Machine-learning estimates, not calculations

{"formula": "θ-aluminium oxide", "sg": "C2/m", "case": "Co diffusing interstitially, q = +3", "xc": "ML-r2SCAN", "migration barrier [eV]": 0.9}